ML-DFT-HSE06 gives Zr₂Si₃S (P6̄m2) a predicted bandgap energy of 0.0 eV. ML-DFT-r2SCAN predicts that the Ti_Ru + Ru_Ti antisite pair in Mg₁₅Ti₁₆RuO₄₈ (P1) (charge: 0) has a total energy change on exchanging the positions of two nearby atoms of -0.4 eV. ML-DFT-r2SCAN gives a (100)-oriented surface of ZrIrB₂ (Pnma) a specific surface energy of 2.7 J/m^2. ML-r2SCAN+rVV10 predicts that single-layer WSe₂ in contact with Mo (110) has a work of adhesion W_adh for rigid separation of 1.3 J/m^2. ML-r2SCAN+rVV10 predicts that a (100)-oriented surface of La₅InTe₈ (I4̄) has an ionization energy of 4.4 eV. ML-r2SCAN+rVV10 gives bilayer IrNiSe₄ (remark: this method failed a lab check) a work of separation of 0.62 J/m^2. ML-r2SCAN+rVV10 with HSE06 band edges gives P4/nmm SmSF (001) covered by Immm K₂PtS₂ (011) (remark: 4f levels left out) a VBO (film relative to the substrate) of 1.9 eV. ML-DFT-r2SCAN gives amorphous SiO2/HfO2 with an oxide layer of 50% Ba and 50% Li (remark: a learned potential made the glass; this method failed a lab check; the HfO2 is largely crystalline) a ΔVth of -1.20 V.